CoPt4Cu3 (R-3m), neutral Pt vacancy, Pt-rich | ML-DFT (r2SCAN) | formation energy E_f: 1.5 eV
C16H10BrSrO3 (P-1, triclinic) | ML-r2SCAN+rVV10 | hole eff. mass: 8 mₑ
glassy hafnium silicon scandium magnesium oxide (Si/(Hf+Si+Sc+Mg) = 0.14, Sc/(Hf+Si+Sc+Mg) = 0.1, Mg/(Hf+Si+Sc+Mg) = 0.04) | ML-DFT (r2SCAN) (remark: a learned potential made the glass) | total dielectric constant (electronic + ionic): 16
AuGa/ZnS(110) metal-semiconductor junction | ML-r2SCAN with HSE06 band edges (remark: this method failed a lab check) | electron barrier height: 1.5 eV
LaNi2Si2 (I4/mmm, tetragonal), Ni_Si–Si_Ni double antisite, charge: 0 | ML-DFT (r2SCAN) | total energy change on exchanging the positions of two nearby atoms: 1.6 eV
TiN(001) on top of Y2SiO5(001) | ML-r2SCAN+rVV10 (remark: this method failed a lab check) | interfacial work of separation: 1.1 J m-2
β-AlGaO3/β-Al0.75In0.5Ga0.75O3 on β-Al0.25Ga1.75O3(010) | an ML model of a dielectric-dependent hybrid with spin–orbit coupling (remark: this method failed a lab check) | conduction band lineup (β-Al0.75In0.5Ga0.75O3 measured from β-AlGaO3): -1.2 eV
glassy aluminum lanthanum silicon oxide (La/(Al+La+Si) = 0.17, Si/(Al+La+Si) = 0.06) | ML-r2SCAN with HSE06's shift (remark: a learned potential made the glass; this method failed a lab check) | estimated optical band gap E_g from the Tauc plot: 6.3 eV
Rb2HfCl6 (Fm-3m, cubic), (331) face, from the bulk band edges | ML-hybrid DFT (HSE06) | E_vac − E_VBM: 8.2 eV
In2AlAs3 (I-4m2, tetragonal), Al_In–In_Al double antisite, charge: 0 | ML-r2SCAN+rVV10 | total energy change on exchanging the positions of two nearby atoms: -0.1 eV
Zn2CO4 (R-3, rhombohedral), (11-20) face, from the bulk band edges | ML-DFT (r2SCAN) | E_vac − E_VBM: 7.7 eV
Ca3GeNb4O15 (P4bm, tetragonal) | ML-DFT (r2SCAN) | estimated VBM–CBM gap: 2.9 eV
Cs3Ni4P12Pd2 (I4/mmm) | ML-DFT (PBEsol) | shear modulus μ: 34 GPa
film of Ba2ZrO4(001) on Cu2SnS3(010) | ML-r2SCAN+rVV10 with HSE06 band edges | valence band lineup (Ba2ZrO4 measured from Cu2SnS3): -1.7 eV
PrN (Fm-3m, cubic) | ML-r2SCANh (remark: 4f levels left out) | estimated VBM–CBM gap: 0.6 eV
W, single strontium impurity atom | ML-DFT (r2SCAN) | solution energy relative to the elemental solute: 6.3 eV
ScPt3/AlAs(001) metal-semiconductor junction | ML-DFT (r2SCAN) | areal energy density of the interface: 0.5 J m-2
Td-WTe2/monolayer MoSi2N4 | ML-r2SCAN+rVV10 | unrelaxed separation energy per unit area: 0.3 J m-2
YCdO3 (Ama2, orthorhombic), neutral v(O) center, μ_O at the O-rich limit | ML-DFT (r2SCAN) | formation energy E_f: 0.2 eV
Ba2CaMg4Zn5 (Fmm2, orthorhombic) | ML-DFT (r2SCAN) | Drude plasma energy ħΩ_p: 3.4 eV
Si2OP2 (Cmc2_1, orthorhombic), P(Si) center | ML-r2SCAN with HSE06 band edges (remark: further charges may be stable) | acceptor level (0/-1) above E_v: 2.4 eV
BaCdBe4N4 (I4/mcm, tetragonal), (001) face | an ML model of the study of adsorption in HSE06 (starting from r2SCAN+rVV10's structures) | adsorption energy E_ads of H2O calculated with the HSE06 hybrid functional: -0.8 eV
ordered Rb0.5Na0.5FeF4 (P4/ncc, tetragonal) | ML-hybrid DFT (HSE06) | estimated VBM–CBM gap: 5.0 eV
film of TbVO4(100) on Ca2PbS4(110) [I4/mmm] | ML-r2SCAN+rVV10 with HSE06 band edges (remark: 4f levels left out) | valence band lineup (TbVO4 measured from Ca2PbS4): -2.8 eV
Y8Fe2Ag4Bi4O3 (C2/m, monoclinic) | ML-DFT (r2SCAN) | Drude plasma energy ħΩ_p: 1.4 eV
glassy Ag–Si–Se (27 at.% Ag, 17 at.% Si and 56 at.% Se) | ML-r2SCAN+rVV10 (remark: a learned potential made the glass) | mass density (ρ): 5.3 g/cm³
Mg5Co5SiAg12Sb (Immm, orthorhombic) | ML-DFT (r2SCAN) | shear modulus μ: 34 GPa
bilayer VCu2Se4 | ML-r2SCAN+rVV10 (remark: this method failed a lab check) | work of adhesion: 0.34 J m-2
ordered NiAl0.5In0.5 (P6_3/mmc, hexagonal) | ML-DFT (r2SCAN) | electrical resistivity at 300 K: 7 μΩ·cm
In0.3125Ga0.6875As0.1875Sb0.8125/Zn0.9375Mg0.0625Se0.4375Te0.5625 heterojunction, strained to InP (110) | ML-HSE06 with spin–orbit coupling (remark: this method failed a lab check) | valence band lineup (In0.3125Ga0.6875As0.1875Sb0.8125 measured from Zn0.9375Mg0.0625Se0.4375Te0.5625): 1.3 eV
ZrSiTe/monolayer ZrS2 | ML-r2SCAN+rVV10 with HSE06 band edges (remark: this method failed a lab check) | electron barrier height: 0.3 eV
K2GeF6 (P6_3mc, hexagonal), (11-20) face, from the bulk band edges | ML-hybrid DFT (HSE06) | E_vac − E_VBM: 10.6 eV